Machine-learning estimates, not calculations

* 4H-silicon carbide, Au_Si-P_C associate: estimated hybrid DFT (HSE06) (remark: shallow levels aren't counted) (-2/-1) thermodynamic transition level above the valence band edge 2.39 eV
* HfO2 (space group Pca21), In on Hf's site next to a vacancy of Hf: ML-estimated hybrid DFT (HSE06) (remark: shallow levels aren't counted) (-5/-3) thermodynamic transition level above the valence band edge 2.19 eV
* GaN (gallium nitride), As_N-Cᵢ associate: ML-predicted hybrid DFT (HSE06) (remark: shallow levels aren't counted) (+1/+2) thermodynamic transition level above the valence band edge 1.46 eV
* rhombohedral lanthanum aluminate (space group R3̄c, rhombohedral), Zn_Al-Zn_La associate: ML-predicted hybrid DFT (HSE06) (remark: shallow levels aren't counted) (+1/+2) thermodynamic transition level above the valence band edge 0.24 eV
* monoclinic InGaZnO₄ (IGZO) (space group P2/m, monoclinic), Hf_Ga-Te_O associate, an ordered alloy: ML-predicted hybrid DFT (HSE06) (remark: shallow levels aren't counted) (+3/+5) thermodynamic transition level above the valence band edge 0.13 eV
* Si (silicon), Ag_Si-Crᵢ associate: estimated hybrid DFT (HSE06) (remark: shallow levels aren't counted) (0/+1) thermodynamic transition level above the valence band edge 0.41 eV
* h-BN (space group P63/mmc), C on B's site next to Ge on B's site: ML-estimated hybrid DFT (HSE06) (remark: shallow levels aren't counted) (0/+1) thermodynamic transition level above the valence band edge 2.23 eV
* m-zirconia, Nb_Zr-P_O associate: ML-estimated hybrid DFT (HSE06) (remark: shallow levels aren't counted) (+6/+8) thermodynamic transition level above the valence band edge 1.25 eV
* Si2N2O (space group Cmc21), I on O's site next to Sc on Si's site: estimated hybrid DFT (HSE06) (remark: shallow levels aren't counted) (+1/+2) thermodynamic transition level above the valence band edge 0.6 eV
* beta-gallium oxide, Gaᵢ-Oᵢ associate: ML-estimated hybrid DFT (HSE06) (remark: shallow levels aren't counted) (+1/+3) thermodynamic transition level above the valence band edge 1.72 eV
* tetragonal ZrSiO₄ (zirconium silicate) (space group I4₁/amd, tetragonal), In_Zr-W_Zr associate: ML-predicted hybrid DFT (HSE06) (remark: shallow levels aren't counted) (-2/-1) thermodynamic transition level above the valence band edge 5.82 eV
* bixbyite indium oxide, Ca_In-Si_In associate: ML-hybrid DFT (HSE06) (remark: shallow levels aren't counted) (+1/+2) thermodynamic transition level above the valence band edge 0.36 eV